Estimated by a model fitted to DFT

Q: What does ML-predicted r2SCAN+rVV10 give for P4/nmm PaAs2(001) on P42/mnm MgSb2O6(001) (remark: this method failed a lab check: work of separation)?
A: The ideal work of separation is 3.12 J/m2.

Task: estimate the ML-predicted r2SCAN+rVV10 result for Pnma NaMgF3(001) deposited on Cmce BaSiN2(010).
Answer: ideal work of separation 0.46 J/m2

Task: estimate the ML-predicted r2SCAN+rVV10 result for Cmcm TaB(001) deposited on I4/mmm Pa(110).
Answer: ideal work of separation 4.2 J/m2

Task: estimate the ML-predicted r2SCAN+rVV10 result for Fm-3m Cu(111) deposited on Pm-3m Ni3Ge(100).
Answer: ideal work of separation 4.26 J/m2

Q: What does ML-predicted r2SCAN+rVV10 give for Immm V3B4(110) deposited on P63/mmc Tm(10-11)?
A: The ideal work of separation is 3.75 J/m2.

Task: estimate the ML-predicted r2SCAN+rVV10 result for P63/mmc Be(0001) deposited on P213 CoSi(100).
Answer: ideal work of separation 3.09 J/m2

Task: estimate the ML-predicted r2SCAN+rVV10 result for Pm-3m TiIr3(100) deposited on Pa-3 RuS2(100) (remark: this method failed a lab check: work of separation).
Answer: ideal work of separation 3.49 J/m2

Q: What does ML-predicted r2SCAN+rVV10 give for Pm-3m NbO(100) on Pm-3m NdHg(100)?
A: The ideal work of separation is 2.72 J/m2.